Estimated by a model fitted to DFT

At the surrogate r2SCAN+rVV10 level, the P6/mmm LaCu2 (0001)/R-3m LiPb (01-12) interface shows a work of separation of 1.59 J/m².

At the surrogate r2SCAN+rVV10 level, the P63/mmc tantalum disulfide (0001)/F-43m beryllium sulfide (111)A interface (remark: this method failed a lab check: work of separation) shows a work of separation of 0.7 J/m².

According to surrogate r2SCAN+rVV10, the Pnma trinickel boride (010)/Fm-3m vanadium dihydride (110) interface has a work of separation of 4.47 J/m².

According to surrogate r2SCAN+rVV10, Pm-3m LaCd(110) on P63/mmc Hf(0001) has a work of separation of 2.51 J/m².

According to surrogate r2SCAN+rVV10, P63/mmc Ti3SiC2(10-12) on R-3m HgIn(10-14) has a work of separation of 1.72 J/m².

At the surrogate r2SCAN+rVV10 level, palladium (001)/Ti-terminated pentatitanium trisilicide (10−11) (remark: this method has passed no lab check, and failed one on pairs that react) shows a work of separation of 4.96 J/m².

According to surrogate r2SCAN+rVV10, the R-3m KLaO2 (0001)/Pnma strontium zinc oxide (001) interface has a work of separation of 0.33 J/m².

At the surrogate r2SCAN+rVV10 level, Al3Sc (111)/N-terminated tungsten carbide-structured tantalum nitride (0001) (remark: this method has passed no lab check, and failed one on pairs that react) shows a work of separation of 4.92 J/m².

At the surrogate r2SCAN+rVV10 level, I41md NbP(001) on P63/mmc Sr(10-11) shows a work of separation of 1.89 J/m².

According to surrogate r2SCAN+rVV10, Pnma PtGe(101) on Fm-3m Rh(111) has a work of separation of 3.55 J/m².

According to surrogate r2SCAN+rVV10, Y(0001) on RuB2(210) (ruthenium diboride structure) (remark: this method has passed no lab check, and failed one on pairs that react) has a work of separation of 3.58 J/m².

According to surrogate r2SCAN+rVV10, the Pm-3m TbHg (110)/P63/mmc Ru2B3 (10-10) interface has a work of separation of 3.26 J/m².

According to surrogate r2SCAN+rVV10, the I4/mcm ditantalum boride (001)/P-43m copper tantalum selenide (100) interface (remark: this method failed a lab check: work of separation) has a work of separation of 1.57 J/m².

According to surrogate r2SCAN+rVV10, R-3m PtTe(0001) on C2/c BeP2(110) (remark: this method failed a lab check: work of separation) has a work of separation of 0.33 J/m².

At the surrogate r2SCAN+rVV10 level, the I4/mcm copper dialuminide (211)/Fm-3m aluminum (111) interface shows a work of separation of 2.18 J/m².

At the surrogate r2SCAN+rVV10 level, the P-3m1 platinum diselenide (0001)/P42/nmc Nb4O5 (201) interface shows a work of separation of 1.17 J/m².

According to surrogate r2SCAN+rVV10, the R-3m PtTe (0001)/Pm-3m scandium trialuminide (110) interface has a work of separation of 1.34 J/m².

According to surrogate r2SCAN+rVV10, the Im-3m tungsten (100)/F-43m ZrCoBi (110) interface (remark: this method failed a lab check: work of separation) has a work of separation of 3.65 J/m².

At the surrogate r2SCAN+rVV10 level, the Pm-3n Nb3Au (111)/R-3m KNdS2 (0001) interface (remark: this method failed a lab check: work of separation) shows a work of separation of 0.55 J/m².

According to surrogate r2SCAN+rVV10, the P63/mcm Zr5Si3 (10-10)/R-3 calcium stannate (10-14) interface (remark: this method failed a lab check: work of separation) has a work of separation of 3.27 J/m².

At the surrogate r2SCAN+rVV10 level, the R-3m NaInS2 (10-14)/Cc dicopper tin trisulfide (010) interface shows a work of separation of 0.66 J/m².

According to surrogate r2SCAN+rVV10, the Pm-3m trinickel silicide (100)/R-3c alumina (0001) interface (remark: this method failed a lab check: work of separation) has a work of separation of 1.78 J/m².

At the surrogate r2SCAN+rVV10 level, the Pm-3m LaZn (111)/R-3m NaRhO2 (0001) interface (remark: this method failed a lab check: work of separation) shows a work of separation of 1.77 J/m².

At the surrogate r2SCAN+rVV10 level, the Pm-3m Sc3InN (100)/P213 cobalt monosilicide (100) interface shows a work of separation of 3.68 J/m².

According to surrogate r2SCAN+rVV10, P-3m1 Ti2O(10-10) on Fm-3m Cu(110) has a work of separation of 3.97 J/m².

According to surrogate r2SCAN+rVV10, the P4/nmm bismuth oxyiodide (001)/Fm-3m magnesium oxide (100) interface has a work of separation of 0.33 J/m².

According to surrogate r2SCAN+rVV10, strontium (001)/barium oxide (001) (remark: this method failed a lab check: a work of adhesion's change between two substrates) has a work of separation of 0.57 J/m².

According to surrogate r2SCAN+rVV10, gold (111)/calcium molybdate (001) (remark: this method failed a lab check: a work of adhesion's change between two substrates) has a work of separation of 0.44 J/m².

According to surrogate r2SCAN+rVV10, the Fd-3m LaPt2 (111)/Pm-3m ScPd3 (111) interface has a work of separation of 3.26 J/m².

According to surrogate r2SCAN+rVV10, Cmcm ZrSi2(010) on Pm-3m TiRu(110) has a work of separation of 4.7 J/m².

At the surrogate r2SCAN+rVV10 level, the P4/nmm SmSF (001)/P-3m1 BaMg2As2 (0001) interface shows a work of separation of 0.76 J/m².

At the surrogate r2SCAN+rVV10 level, the Fm-3m calcium fluoride (111)/Fd-3m germanium (100) interface shows a work of separation of 0.35 J/m².